Surrogate-model predictions

{"formula": "alpha-Al2O3", "sg": "R-3c", "case": "complex formed by Zr on the Al site and Cu at an interstitial site", "xc": "surrogate HSE", "binding energy (positive if they attract) (Zr_Al(-1) + Cu_i(-1) → Zr_Al–Cu_i(-2)) [eV]": 1.29}
{"formula": "4H-SiC", "case": "complex formed by Pt on the C site and vanadium at an interstitial site", "xc": "estimated HSE", "binding energy (positive if they attract) (Pt_C(+1) + vanadium_i(+2) → Pt_C–vanadium_i(+3)) [eV]": 0.64}
{"formula": "monoclinic HfO2", "sg": "P21/c", "case": "B on Hf's site next to Na on Hf's site", "xc": "ML-predicted HSE", "binding energy (positive if they attract) (B_Hf(0) + Na_Hf(-1) → B_Hf–Na_Hf(-1)) [eV]": 1.65}
{"formula": "monoclinic ZrO2", "case": "complex formed by F on the O site and W on the Zr site", "xc": "estimated HSE", "binding energy (positive if they attract) (F_O(+1) + W_Zr(0) → F_O–W_Zr(+1)) [eV]": 0.02}
{"formula": "monoclinic Ga2O3", "case": "complex formed by Li on the Ga site and a native Ga interstitial", "xc": "ML-predicted HSE", "remark": "shallow levels aren't counted", "transition level above valence band (+3/+2) [eV]": 0.27}